ML-r²SCAN predicts that FrSc₃F₉ (No. 191) has an absorption cross section per unit volume of a small sphere in water from 700 to 1350 nm of 9 μm²/μm³.

ML-DD-r²SCANH predicts that NaBeP (No. 14) has a DD-r2SCANH minimum direct gap minus fundamental gap of 0.23 eV.